Estimated by a model fitted to DFT

3C-SiC, complex of a boron atom occupying a carbon site and an extra, interstitial lithium atom by surrogate HSE06 => binding energy (positive if they attract) (B_C(-1) + Li_i(+1) → B_C–Li_i(0)) 0.93 eV
InGaZnO4 [P2/m], Si on the O sublattice paired with a vacant O site at nearest-neighbour distance, an ordered alloy by estimated HSE06 (remark: shallow levels aren't counted) => +4/+2 charge-state transition energy above the VBM 1.37 eV
β-Ga2O3, substitutional Mo on the Ga sublattice next to a Ga vacancy by surrogate HSE06 (remark: shallow levels aren't counted) => (-1/-2) level measured from the valence band maximum 2.91 eV
diamond, complex of substitutional Ga on the C sublattice and a C_i interstitial by ML-predicted HSE06 (remark: shallow levels aren't counted) => +1/0 ionization level above the VBM 1.58 eV
diamond cubic Si [Fd-3m], first-neighbour pair formed by the Cl interstitial and Zr occupying one Si site by surrogate HSE06 => binding energy (positive if they attract) (Zr_Si(0) + Cl_i(+1) → Zr_Si–Cl_i(+1)) 0.54 eV
monoclinic HfO2, nearest-neighbor pair of C at an O site and a Be atom occupying a Hf site by ML-HSE06 => binding energy for all-neutral constituents 6.41 eV
zinc-blende GaP, F_P-Si_Ga complex by ML-predicted HSE06 => binding energy of the neutral pair 1.2 eV
TiO2, Re on the Ti site paired with a Ti vacancy [-3], anatase by ML-predicted r2SCAN => migration barrier 2.89 eV
molybdenite (MoS2) [P63/mmc], single Ti atom replacing Mo and the O_i defect side by side by ML-predicted HSE06 => binding energy with the Fermi level at mid-gap 0.17 eV
α-Al2O3, Fe_Al-K_i pair by ML-estimated HSE06 => pair binding energy (Fe_Al(-2) + K_i(+1) → Fe_Al–K_i(-1)) 1.59 eV
2H-WSe2 [P63/mmc], Hf on W's site next to Na on W's site by ML-estimated HSE06 => complex binding energy for total charge +1 1.1 eV
alpha-quartz SiO2 [P3221], lithium substituting for silicon paired with phosphorus in place of one oxygen atom by estimated HSE06 => energy gain upon Li_Si(+1) + P_O(+1) → Li_Si–P_O(+2) 7.99 eV
zircon-type ZrSiO4, P_Si substitutional defect in the first coordination shell of C occupying one O site by ML-estimated HSE06 => binding energy of the pair in charge state -1 1.88 eV
HfZrO4 [Pc], C at an O site paired with P in place of one Zr atom, an ordered alloy by ML-HSE06 (remark: shallow levels aren't counted) => thermodynamic charge transition level (+3/-1) from the valence band 3.15 eV
wurtzite GaN, Na_i interstitial beside interstitial Be by estimated HSE06 => binding energy of the neutral pair -0.13 eV
rutile SnO2, Ti on Sn's site next to interstitial Cr by ML-HSE06 => energy gain upon Ti_Sn(0) + Cr_i(+3) → Ti_Sn–Cr_i(+3) 0.5 eV
monoclinic ZrO2, As on interstitial sites in charge state +1 by ML-predicted r2SCAN => activation energy for migration 2.76 eV
litharge-type SnO, Li on Sn's site next to N on O's site by ML-predicted HSE06 => binding energy in the neutral charge state 0.41 eV
rock-salt MgO, nearest-neighbor pair of C at a Mg site and B replacing a Mg atom by ML-HSE06 => complex binding energy with E_F at mid-gap 0.86 eV
Y2O3, Ga_i [-1], bixbyite by ML-predicted r2SCAN => migration barrier 0.99 eV
GaSb, +1 state of Nb on Ga moving with a neighbouring V_Ga, zinc-blende by surrogate r2SCAN => migration barrier 1.72 eV
Cu, Te_Cu-V_Cu pair, fcc by surrogate r2SCAN => long-range migration barrier 0.83 eV
zinc-blende InP, B on In's site next to N on P's site by estimated HSE06 => binding energy (positive if they attract) (B_In(0) + N_P(0) → B_In–N_P(0)) -0.3 eV
hexagonal GeO2, complex of interstitial Mn and Al at a site normally held by Ge at nearest-neighbour separation by surrogate HSE06 (remark: shallow levels aren't counted) => thermodynamic +1/0 level above the valence band 3.81 eV
wurtzite AlN, Fe substituting for Al paired with an Y atom occupying an Al site by estimated HSE06 (remark: shallow levels aren't counted) => position of the +1/0 level above the VBM 0.55 eV
tetragonal SrTiO3, nearest-neighbor pair of scandium on the strontium site and gallium substituting for strontium by ML-estimated HSE06 => complex binding energy, Ga_Sr(-1) + Sc_Sr(0) → Ga_Sr–Sc_Sr(-1) -0.01 eV
NiSi2 [Fm-3m], O_Ni–V_Ni pair, fluorite-type by ML-r2SCAN => energy barrier for diffusion (excluding formation) 2.82 eV
hexagonal BN, one Cd atom in place of a host B atom as a nearest neighbour of B on the N sublattice by estimated HSE06 (remark: shallow levels aren't counted) => energy of the -1/-2 transition below the conduction band bottom 0.68 eV
zinc-blende GaAs, complex of As in place of one Ga atom and Sn replacing a Ga atom by ML-estimated HSE06 (remark: shallow levels aren't counted) => transition level above valence band (+3/+2) 0.16 eV
Al [Fm-3m], Al-site N with an adjacent Al vacancy, fcc by ML-estimated r2SCAN => activation energy for migration 1.44 eV
bixbyite In2O3, Al on In's site next to P on O's site by estimated HSE06 => energy gain upon Al_In(0) + P_O(+3) → Al_In–P_O(+3) 1.21 eV
hafnon (HfSiO4), Zr on the Hf sublattice paired with Mo occupying one Hf site at nearest-neighbour distance by estimated HSE06 (remark: shallow levels aren't counted) => -3/-4 level below the conduction band minimum 0.1 eV